Approximate values from a learned model for materials that may not exist (not first-principles results):

Within ML-r2SCAN+rVV10 with HSE06 band edges, the TiC(100)/single-layer ZrSe$_2$ contact (remark: this method failed a lab check) is found to have a φ$_{Bn}$ of 0.25 eV. the a-SiO$_2$/a-HfO$_2$ interface with Na–Tb oxide interlayer (cation ratio 75:25) was studied in ML-DFT (r2SCAN) (remark: a learned potential made the glass; this method failed a lab check; the HfO2 is largely crystalline), where its shift in threshold voltage equals -1.353 V. A vacancy on the B sublattice ($\mathrm{V_{B}}$) in KCd$_2$BO$_3$Cl$_2$ in R32 was studied in ML-r2SCAN with HSE06 band edges (remark: further charges may be stable), where its (1+/0) thermodynamic transition level above the valence band edge equals 2.07 eV. a CeO$_2$(110)/Cu$_2$HgGeS$_4$(110) heterostructure was studied in ML-r2SCAN+rVV10 with HSE06 band edges, where its hole barrier from CeO$_2$ into Cu$_2$HgGeS$_4$ equals -1.90 eV. Within ML-PBEsol + SOC, Pd$_3$S$_2$ in Cmcm is found to have a bulk resistivity at room temperature of 55 micro-ohm cm. a-Si$_{22.6}$P$_7$Na$_{5.2}$O$_{65.2}$ was studied in ML-r2SCAN with HSE06's shift (remark: a learned potential made the glass; this method failed a lab check), where its estimated Tauc optical gap equals 7.20 eV. AlGaRe$_2$ in P4mm was studied in ML-DFT (r2SCAN), where its plasma frequency equals 2.22 eV. amorphous Ga81Al13Y6 oxide was studied in an ML model of a learned potential, where its dens. equals 4.19 g/cc. Zn diffusing interstitially in SnZn$_2$O$_4$ in P4$_1$22 (ion charge: 2, path: the easiest) was studied in ML-r2SCAN on a learned potential's paths, where its diffusion energy barrier equals 0.32 eV. Within an ML model of a dielectric-dependent hybrid + SOC, the SrHf$_{0.25}$Ge$_{0.75}$O$_3$/K$_{0.5}$Na$_{0.5}$NbO$_3$ heterojunction (substrate: CaZr$_{0.75}$Ti$_{0.25}$O$_3$(001)) (remark: this method failed a lab check) is found to have a hole barrier from SrHf$_{0.25}$Ge$_{0.75}$O$_3$ into K$_{0.5}$Na$_{0.5}$NbO$_3$ of -0.06 eV. One strontium and one yttrium atom with their lattice sites swapped in double perovskite TaYSr$_2$O$_6$ (charge: 0) was studied in ML-DFT (r2SCAN), where its total energy change on exchanging the positions of two nearby atoms equals 1.59 eV. Within ML-GW (G0W0@r2SCAN), LuZn8Co15S32 in R-3m is found to have an estimated band gap of 1.06 eV.